Task: estimate the ML-r²SCAN result for W5IrC4 (P-6m2, hexagonal).
Answer: formation energy per atom -0.1 eV/atom

Q: What does ML-r²SCAN give for TiMo6Mn (R-3m, rhombohedral)?
A: The formation energy per atom is 0.0 eV/atom.